Estimates, from a fitted model

For each compound: ML-estimated static dielectric constant; ML-estimated compression modulus [GPa]; ML-estimated volume per atom [Å³]; ML-estimated formation enthalpy [eV/atom]
Ba2Mg0.96Zn0.04WO6 18, 140, 13.31, -3.01
SrZr(GeO3)3 10, 100, 14.39, -2.59
Gd2CO5 (C2/c) 14, 120, 12.47, -3.10
strontium orthogermanate 11, 90, 15.02, -2.86
CsLaTa2O7 53, 79, 15.53, -3.20
Sr3MgO4 13, 100, 15.21, -3.04
KReS4 7.8, 16, 25.6, -0.67
Dy2Be2SnO7 (P-42_1m) 13, 170, 11.34, -3.18
LaCoMnSe2O9 11, 74, 13.46, -1.77
V2Fe3O8 (P2_1/c) 20, 130, 11.01, -2.02
Na0.6Ag1.4MoO4 9, 62, 14.04, -1.50
Ca4NdB3Pd2Se12 13, 42, 23.4, -1.14
ZrHg2Cl6 13, 16, 27.6, -1.47
V2CuS6 18, 62, 17.09, -0.73
EuZrTaO6 27, 160, 12.71, -3.53
KNdO2 (P63/mmc) 14, 77, 17.67, -2.93
ErFeS3 19, 76, 19.21, -1.45
Mg4Ta2Se9 18, 43, 23.0, -1.15
Fe2H6C1.98As3Pb0.02NO11 6.9, 42, 11.28, -1.14
Co1.6Fe0.4GeO4 11, 170, 10.63, -1.65
CaZrNb2O8 26, 150, 12.03, -3.27
Rb2Sr3SO13 7.9, 45, 16.20, -1.71
Cs3Eu4P2I5 8, 17, 41.8, -1.64
Sr3Mg3Nb2Mo3O17 19, 140, 11.82, -2.82
Sr2MgTi2O7 54, 150, 12.00, -3.37
Li3ScP3H3O12 6.4, 45, 10.68, -2.48
BaZr0.3Mn0.7O3 30, 130, 13.46, -2.89
Co0.4Mg0.6F2 5.8, 100, 11.26, -3.24
Cs2Tb2As8H2O25 7.7, 47, 15.38, -1.90
Bi0.97Pr0.03Rh3O6 18, 190, 11.58, -1.05
Ca3W2O9 19, 100, 12.64, -2.88
LuFe1.9In0.1O4 19, 140, 12.35, -2.41